orthorhombic ruthenium diphosphide (001) on a titanium dioxide (101) [I41/amd] substrate by ML-r²SCAN+rVV10 with HSE06 band edges => valence offset (film less substrate) 2.8 eV